Rough figures, taken from calculations and perturbed at random.

The approximate r2SCAN result for the energy of the highest-lying transition state in which the impurity atom moves of Pd migration by the vacancy mechanism in Ag (Fm-3m, fcc, on Ag's site, paired with a vacancy of Ag) is about 0.8 eV.
The entry for diffusion of Ga-site Al via Ga vacancies in wurtzite gallium(III) nitride (q = -3) records the approximate r2SCAN upper-bound estimate of the three-dimensional migration energy barrier as about 2.8 eV.
For reference, the approximate HSE06 (Ansatz, on a learned potential's structure, mesh ang: 32) E_seg per defect for a Σ17(410) grain boundary in Cu with substitutional O at the loose site is about -0.88 eV.
With approximate r2SCAN+rVV10 with HSE06 band edges, the Ev(bottom layer) - Ev(top layer) for ZrNI on Bi2Te2Se (remark: this method failed a lab check: barrier for holes) is 0.0 eV.
